formula & space group & case & theory & remark & result \\
\hline
MgVO2 & C2/m & - & ML-r²SCAN+U+rVV10 & - & predicted bandgap 2.6 eV \\
monolayer Bi2Te3 on Zn(10-10) & - & - & ML-r²SCAN+rVV10 & - & unrelaxed W_sep 0.4 J m⁻² \\
BeCu₂Se₄Si & I4̄2m, no. 121 & Ni-on-Cu substitution (NiCu) & ML-DD-RSH-CAM & further charges may be stable & transition level ε(0/+1) measured from the VBM 1.2 eV \\
YB₂ contact on InP (001) & - & - & ML-DFT (r2SCAN) & - & interfacial energy per unit area (γ_int) 0.0 J m⁻² \\